Surrogate-model predictions

With ML-predicted HSE06, we obtain for a nearest-neighbor pair of a W atom occupying a Ga site and a Sc_Ga substitution in wurtzite GaN in P63mc a E_B (neutral) of 0.19 eV. Calculations on As on C's site next to interstitial O in 4H-SiC in P63mc with ML-estimated HSE06 yield a fixed-charge binding energy (q = -1) of 0.93 eV. With surrogate HSE06, we obtain for the C_Al-Cu_i pair in α-Al2O3 a binding energy, neutral complex from neutral partners of 5.49 eV. Calculations on the La_Hf-Fe_i complex in polar orthorhombic HfO2 with ML-predicted HSE06 yield a binding energy (Fermi level at the conduction band's bottom) of 0.23 eV. With surrogate HSE06, we obtain for a complex of a Co atom at an interstitial site and a Cr_i interstitial in diamond cubic Si in Fd-3m a fixed-charge binding energy for Co_i(+1) + Cr_i(+1) → Co_i–Cr_i(+2) of -0.09 eV. With surrogate HSE06, we obtain for the As_N-Zn_Al complex in wurtzite AlN an association energy for As_N(0) + Zn_Al(-1) → As_N–Zn_Al(-1) of 0.24 eV. With ML-predicted HSE06, we obtain for a single Sb atom replacing Ge as a nearest neighbour of the Mn_i defect in germanium an energy lowering upon pairing, Sb_Ge(+1) + Mn_i(+1) → Sb_Ge–Mn_i(+2) of -0.14 eV. Calculations on W on the Hf sublattice paired with Ca substituting for Zr at nearest-neighbour distance in Hf0.5Zr0.5O2 in hafnia's polar orthorhombic form, with Hf and Zr in alternate (001) planes with ML-HSE06 yield a pair binding energy at total charge +2 of 0.37 eV. Calculations on a complex of carbon substituting for silicon and a nitrogen atom at an interstitial site in α-quartz SiO2 in P3221 with surrogate HSE06 yield a charge-neutral pair binding energy of 1.27 eV. With surrogate HSE06, we obtain for a complex of the F_i defect and one Si atom in place of a host O atom at nearest-neighbour separation in bixbyite In2O3 a binding energy for Si_O(+4) + F_i(-1) → Si_O–F_i(+3) of 1.9 eV. Calculations on a vacancy of O next to interstitial Li in baddeleyite (ZrO2) with ML-HSE06 yield an energy lowering upon pairing, v_O(+2) + Li_i(+1) → v_O–Li_i(+3) of -0.11 eV. With surrogate HSE06, we obtain for the 1NN complex of S substituting for Si with the P_Si substitutional defect in zinc-blende SiGe (an ordered alloy) a charge-conserving binding energy for P_Si(+1) + S_Si(+1) → P_Si–S_Si(+2) of -0.15 eV. With surrogate HSE06, we obtain for the Cd_Ga substitutional defect paired with the Cu_Ga substitutional defect at nearest-neighbour distance in beta-Ga2O3 in C2/m a fixed-charge binding energy (q = -3) of -0.68 eV. With surrogate HSE06, we obtain for the nearest-neighbour configuration of one In atom in place of a host Ga atom and one Ta atom in place of a host Ga atom in cubic GaAs a reaction energy gain for In_Ga(0) + Ta_Ga(0) → In_Ga–Ta_Ga(0) of 0.06 eV. Calculations on interstitial Li next to interstitial Na in diamond with ML-predicted HSE06 yield a charge-neutral pair binding energy of 2.96 eV. Calculations on the Ga_Mg-Ni_i pair in periclase (MgO) with estimated HSE06 yield a neutral complex dissociation energy of 0.68 eV.